Estimates, from a fitted model

For each compound: ML-estimated band gap E_g [eV]; ML-estimated volume per atom [Å³]; ML-estimated thermal conductivity λ [W/mK]; ML-estimated compression modulus [gigapascals]; ML-estimated shear modulus [GPa]
Rb7FeSe3Cl22 | 2.05 28.1 0.68 15 7.4
NaBeP | 2.08 17.20 14.6 49 36.5
Rb7DyMgSe3S3 | 2.83 33.7 0.68 23 10.9
AlBiSe2O | 1.09 21.2 1.41 56 27.6
Ga0.92Al0.08As (P6_3mc) | 1.52 22.7 10.4 75 44.4
POsS0.9Se0.1 | 1.34 15.19 15.3 190 134
TlBi0.6Er0.4Te2 | 0.38 33.5 0.59 34 19.2
KGdS0.6Se1.4 | 3.22 28.5 2.09 41 24.5